Estimates, from a fitted model

Columns: ML-estimated Debye temperature [K]; ML-estimated enthalpy of formation ΔH_f [eV per atom]
As2CaSrZn, 295 -1.08
AsPbRh, 217 -0.31
La0.072Ir0.828Sb0.84Se (space group P213), 292 -0.59
DyPbSn, 188 -0.60
As2Si2Y5, 337 -1.21
Al1.38Sb1.62Ir2 (space group P-3m1, No. 164), 257 -0.54
Au0.28Pt0.72Te2, 195 -0.23
S0.98Rh0.02, 187 -0.04
Fe0.9Ga0.1, 404 -0.05
Ag2Br3CeI2, 120 -1.26